Estimates for ideal, clean interfaces

formula & theory & remark & work of separation [J/m²] \\
\hline
I4/mmm BaO2(001) on I4/mmm CaO2(001) & estimated r²SCAN+rVV10 & - & 0.43 \\
AlSb(111)A [F-43m]/GaSb(111)A [F-43m] junction & estimated r²SCAN+rVV10 & - & 1.66 \\
YRh$_2$(100) [Fd-3m]/CuBSe$_2$(101) [I-42d] junction & estimated r²SCAN+rVV10 & this method failed a lab check: work of separation & 2.55 \\
TiB(101) [Pnma]/CuAl$_2$(101) [I4/mcm] junction & estimated r²SCAN+rVV10 & - & 4.19 \\
Nb$_2$Se(001) [C2/m]/ThIr$_5$(11-21) [P6/mmm] junction & estimated r²SCAN+rVV10 & - & 2.83 \\
Ta$_2$C(01-11) [P-3m1]/FeAl$_6$(001) [Cmcm] junction & estimated r²SCAN+rVV10 & - & 3.12 \\
Sr(10-10) [P6$_3$/mmc]/WN(0001) [P-6m2] junction & estimated r²SCAN+rVV10 & - & 4.13 \\
P42/mnm TaO2(110) on F-43m ZnTe(110) & estimated r²SCAN+rVV10 & this method failed a lab check: work of separation & 0.55 \\
MgTe(10-10) [P6$_3$mc]/GaSe(0001) [P-6m2] junction & estimated r²SCAN+rVV10 & - & 0.18 \\
WB$_2$(0001) [P6$_3$/mmc]/ZnS(110) [F-43m] junction & estimated r²SCAN+rVV10 & this method failed a lab check: work of separation & 2.71 \\
HfSiO$_4$(110) [I4$_1$/amd]/RbN$_3$(112) [I4/mcm] junction & estimated r²SCAN+rVV10 & - & 0.62 \\
Pm-3m CsPbBr3(100) on Fd-3m ZnGa2O4(100) & estimated r²SCAN+rVV10 & - & 1.09 \\
Mo(110) deposited on rutile-structured RuO$_2$(101) & estimated r²SCAN+rVV10 & this method has passed no lab check, and failed one on pairs that react & 4.5 \\
AuZn(100) [Pm-3m]/TbHg(111) [Pm-3m] junction & estimated r²SCAN+rVV10 & - & 2.64 \\
Ga$_2$Se$_3$(010) [Cc]/ScPtSb(110) [F-43m] junction & estimated r²SCAN+rVV10 & - & 1.15 \\
LaSn$_3$(100) [Pm-3m]/WO$_3$(001) [P4/nmm] junction & estimated r²SCAN+rVV10 & this method failed a lab check: work of separation & 1.35 \\
ZnGeAs$_2$(110) [I-42d]/ZnSnP$_2$(110) [I-42d] junction & estimated r²SCAN+rVV10 & - & 1.81 \\
ZrGe$_2$(010) [Cmcm]/BaSb$_2$O$_6$(10-12) [P-31m] junction & estimated r²SCAN+rVV10 & this method failed a lab check: work of separation & 2.23 \\
Ba$_2$Nb$_5$O$_9$(001) [P4/mmm]/Al(100) [Fm-3m] junction & estimated r²SCAN+rVV10 & - & 1.25 \\
Fm-3m Th(111) on Im-3m Na(111) & estimated r²SCAN+rVV10 & - & 0.8 \\
Pbcn Mo2C(010) on Pbcn V2C(110) & estimated r²SCAN+rVV10 & - & 5.45 \\
Si(110) [Fd-3m]/LiBr(110) [Fm-3m] junction & estimated r²SCAN+rVV10 & - & 0.57 \\
I4/mmm In(001) on I4/mcm Ta2B(101) & estimated r²SCAN+rVV10 & - & 2.8 \\
MoB(001) [I4$_1$/amd]/TaC(100) [Fm-3m] junction & estimated r²SCAN+rVV10 & - & 4.16 \\
YPd$_3$(111) [Pm-3m]/Ti$_5$Al$_2$C$_3$(0001) [R-3m] junction & estimated r²SCAN+rVV10 & - & 3.91 \\
TaN(11-20) [P-62m]/TaNi$_3$(010) [Pmmn] junction & estimated r²SCAN+rVV10 & - & 3.56 \\
P63/mmc Re(0001) on Cmcm LaRh(001) & estimated r²SCAN+rVV10 & - & 2.96 \\
Y$_2$C(0001) [R-3m]/TiO$_2$(100) [P4$_2$/mnm] junction & estimated r²SCAN+rVV10 & this method failed a lab check: work of separation & 2.53 \\
FePd(101) [P4/mmm]/PbS(100) [Fm-3m] junction & estimated r²SCAN+rVV10 & this method failed a lab check: work of separation & 1.53 \\
TaN(10-10) [P-62m]/Bi$_2$TeO$_5$(100) [Aem2] junction & estimated r²SCAN+rVV10 & this method failed a lab check: work of separation & 2.66 \\
Al(111) [Fm-3m]/SiS$_2$(100) [Ibam] junction & estimated r²SCAN+rVV10 & this method failed a lab check: work of separation & 0.21 \\
LiPd(10-10) [P-6m2]/LaOF(001) [P4/nmm] junction & estimated r²SCAN+rVV10 & this method failed a lab check: work of separation & 1.1 \\